AlLuSb2 [R3m], (01-18) facet / ML-DFT (r2SCAN) / surface energy per unit area: 0.62 J/m2
NaS4Tb [P4/nbm], (103) facet / ML-r2SCAN+rVV10 / surface energy per unit area: 0.72 J/m2
C29H35NO6 [P1] / ML-DFT (r2SCAN) / m_h*: 17.4 m₀
glassy Si0.6Sr0.23Ti0.17O0.998N0.514 / ML-DFT (r2SCAN) (remark: a learned potential made the glass) / formation energy per atom: -2.40 eV/atom
V2Ga5–GaP(110) interface / ML-r2SCAN with HSE06 band edges (remark: this method failed a lab check) / electron Schottky barrier: 1.25 eV
ordered Cd0.75Zn0.25Se [P-43m], dysprosium replacing cadmium / ML-r2SCAN+rVV10 with HSE06 band edges (remark: further charges may be stable; 4f levels left out) / (+/0) charge transition level above the VBM: 1.69 eV
C3Ga3Gd [P63/mmc] / ML-DFT (r2SCAN) / G: 120 GPa
Zn2Hf3S8 [C2/m], at 300 K / ML-DFT (r2SCAN) / isotopically pure lattice thermal conductivity: 4.4 W/m-K
Ba2HfLi2Se5 [Pnnm] / ML-r2SCAN and r2SCAN+rVV10 / high-frequency relative permittivity: 6.15
FeTi [Cm], (010) facet / ML-DFT (r2SCAN) / r2SCAN E_ad(CO): -2.70 eV
Cu2O5Sc2 [Pbam], (100) facet, from the bulk band edges / ML-hybrid DFT (HSE06) / E_vac − E_VBM: 6.52 eV
Nd2Zr3O8F2 [Pbcn] / ML-r2SCAN+rVV10 / G: 66 GPa
CuPtTb2 [P21/m], Cu_Pt + Pt_Cu antisite pair, charge: 0 / ML-DFT (r2SCAN) / E_f (close antisite pair): 0.38 eV
Ca2LaMg6Pd2Zn9 [I-42m] / ML-DFT (r2SCAN) / Drude plasma energy ħΩ_p: 3.71 eV
Fe2InAlTe4 [I-4] / ML-r2SCAN and r2SCAN+rVV10 / static dielectric constant κ: 12.0
amorphous Se56Y32Ga12 oxide / ML-r2SCAN+rVV10 (remark: a learned potential made the glass) / formation energy per atom: -2.04 eV/atom